CsAuTe₂ (100) in P4/mbm
functional: ML-r2SCAN+rVV10
valence band maximum below the vacuum level: 4.9 eV

Ba2As2PtO9 in P-1
functional: ML-HSE06
optical permittivity ε_opt: 3.3

a-(ZrO₂)₀.₇₅₈(Ta₂O₅)₀.₁₉₉(Ga₂O₃)₀.₀₄₃
functional: ML-r2SCAN
remark: a learned potential made the glass
static relative permittivity εr: 21

OsRu₂ (010) in Immm
functional: ML-r2SCAN
workfunction: 4.9 eV

Re (rhenium) in P6₃/mmc, bismuth dissolved at low concentration
functional: ML-r2SCAN
enthalpy of solution from the pure element: 3.5 eV

CaAl₂SiO₆ (001) in C2
functional: ML-r2SCAN
surface formation energy: 1.4 J/m^2

Fe₆C in P3̄1m
functional: ML-r2SCAN
room-temperature resistivity: 38 μΩ-cm

HgMg₂Te₂S in Cmc2₁
functional: ML-HSE06
estimated bandgap energy: 2.2 eV